Neural-network predictions (not calculations)

amorphous Hf56Zr44 oxynitride with 37% N; ML-r²SCAN+rVV10 (remark: a learned potential made the glass); modulus of elasticity in tension: 157 GPa
amorphous Ni52La36Hf12 oxide; ML-r²SCAN+rVV10 (remark: a learned potential made the glass); modulus of elasticity in tension: 92 GPa
amorphous Sn0.73In0.25Sc0.02O1.86; ML-r²SCAN+rVV10 (remark: a learned potential made the glass); modulus of elasticity in tension: 124 GPa
amorphous B0.6K0.31Si0.09O1.24; ML-r²SCAN+rVV10 (remark: a learned potential made the glass); modulus of elasticity in tension: 27.5 GPa
amorphous Ta77Ga23 oxide; ML-r²SCAN+rVV10 (remark: a learned potential made the glass); modulus of elasticity in tension: 89 GPa
amorphous Al0.07P0.13Te0.49S0.31; ML-r²SCAN+rVV10 (remark: a learned potential made the glass); modulus of elasticity in tension: 18.9 GPa
amorphous Fe0.79Co0.12B0.09; ML-DFT (r2SCAN) (remark: a learned potential made the glass; the modulus is about 15% above a fully relaxed glass's); modulus of elasticity in tension: 155 GPa
amorphous Sb0.05Te0.35Se0.6; ML-r²SCAN+rVV10 (remark: a learned potential made the glass); modulus of elasticity in tension: 16.0 GPa
amorphous Ge0.05Si0.29Se0.66; ML-r²SCAN+rVV10 (remark: a learned potential made the glass); modulus of elasticity in tension: 13.2 GPa
amorphous Al71H29 at 2.236 g/cm³; ML-r²SCAN+rVV10 (remark: a learned potential made the glass); modulus of elasticity in tension: 98 GPa
amorphous Zr–O (90 at.% Zr and 10 at.% O, density 2.385 g/cm³); ML-r²SCAN+rVV10 (remark: a learned potential made the glass); modulus of elasticity in tension: 86 GPa
amorphous silicon aluminum oxynitride (Al/(Si+Al) = 0.06, N/(N+O) = 0.2); ML-r²SCAN+rVV10 (remark: a learned potential made the glass); modulus of elasticity in tension: 101 GPa
amorphous Hf0.55Nb0.33N0.12 (density 2.117 g/cm³); ML-r²SCAN+rVV10 (remark: a learned potential made the glass); modulus of elasticity in tension: 112 GPa
amorphous Ge11P6Te83; ML-r²SCAN+rVV10 (remark: a learned potential made the glass); modulus of elasticity in tension: 19.5 GPa
amorphous Ge0.35Sb0.3Se0.35; ML-r²SCAN+rVV10 (remark: a learned potential made the glass); modulus of elasticity in tension: 32.7 GPa
amorphous Sn0.77In0.14Si0.09O1.93; ML-r²SCAN+rVV10 (remark: a learned potential made the glass); modulus of elasticity in tension: 119 GPa